Machine-learning estimates, not calculations

estimated r2SCAN+rVV10 gives Pbcn V2C(110) on R-3m Y2C(10-14) an interface separation energy of 3 J m⁻². estimated r2SCAN+rVV10 predicts that Sr(111) on W5Si3(101) (W5Si3 structure) (remark: this method has passed no lab check, and failed one on pairs that react) has a work of interfacial separation per unit area of 2.3 J m⁻². estimated r2SCAN+rVV10 gives a V3S(110)/FeRh(100) stack an interface separation energy of 3.8 J m⁻². estimated r2SCAN+rVV10 predicts that a ThRh3(100)/NbB2(0001) stack has an interface separation energy of 5.8 J m⁻². estimated r2SCAN+rVV10 predicts that a Pt2Si(100)/RbO(011) stack (remark: this method failed a lab check: work of separation) has an interface separation energy of 0.6 J m⁻². estimated r2SCAN+rVV10 predicts that an Y3Ge5(010)/K2PdCl6(111) stack (remark: this method failed a lab check: work of separation) has an interface separation energy of 1.6 J m⁻². estimated r2SCAN+rVV10 gives a Ru5Si3(010)/ScSe(100) stack an interface separation energy of 2.7 J m⁻². estimated r2SCAN+rVV10 predicts that a Cu3Sn(100)/GeS(100) stack (remark: this method failed a lab check: work of separation) has an interface separation energy of 0.7 J m⁻². estimated r2SCAN+rVV10 gives the interface between Fe(110) and N-terminated Ta2N(−12−11) (remark: this method has passed no lab check, and failed one on pairs that react) a work of interfacial separation per unit area of 3.8 J m⁻². estimated r2SCAN+rVV10 predicts that V(110) on NbSi2(0001) (C40 structure) (remark: this method has passed no lab check, and failed one on pairs that react) has a work of interfacial separation per unit area of 5.2 J m⁻². estimated r2SCAN+rVV10 predicts that P4/nmm BaHBr(001) on P212121 BeO2H2(001) has an interface separation energy of 0.6 J m⁻². estimated r2SCAN+rVV10 gives a HoHg(110)/YVO4(110) stack (remark: this method failed a lab check: work of separation) an interface separation energy of 1.6 J m⁻². estimated r2SCAN+rVV10 gives a Pt2Si(112)/CuInO2(11-20) stack (remark: this method failed a lab check: work of separation) an interface separation energy of 1.8 J m⁻². estimated r2SCAN+rVV10 predicts that Fm-3m Ag(100) on I4/mmm In(101) has an interface separation energy of 1.7 J m⁻². estimated r2SCAN+rVV10 gives a ZrSiS(001)/Ti2AlN(0001) stack an interface separation energy of 3.1 J m⁻². estimated r2SCAN+rVV10 predicts that the interface between Ti(0001) and N-terminated ε-TaN-type TaN(11−21) (remark: this method has passed no lab check, and failed one on pairs that react) has a work of interfacial separation per unit area of 5 J m⁻². estimated r2SCAN+rVV10 gives a TaMoN(001)/LiO(10-12) stack (remark: this method failed a lab check: work of separation) an interface separation energy of 4.5 J m⁻². estimated r2SCAN+rVV10 predicts that a V2AlC(0001)/BiTaO4(010) stack (remark: this method failed a lab check: work of separation) has an interface separation energy of 2 J m⁻². estimated r2SCAN+rVV10 gives an Au(111)/TaNi2(110) stack an interface separation energy of 3.4 J m⁻². estimated r2SCAN+rVV10 gives a TmIn3(100)/NbB(001) stack an interface separation energy of 3 J m⁻². estimated r2SCAN+rVV10 predicts that Fm-3m Pt(100) on P63/mmc Mg(10-10) has an interface separation energy of 4.6 J m⁻². estimated r2SCAN+rVV10 gives Pd(001) on B-ended HfB2(0001) (aluminium diboride structure) (remark: this method has passed no lab check, and failed one on pairs that react) a work of interfacial separation per unit area of 4.6 J m⁻². estimated r2SCAN+rVV10 gives a Pd7Se4(100)/PdCu3(100) stack an interface separation energy of 2.8 J m⁻². estimated r2SCAN+rVV10 predicts that a TiSi(210)/BaHCl(001) stack (remark: this method failed a lab check: work of separation) has an interface separation energy of 0.5 J m⁻².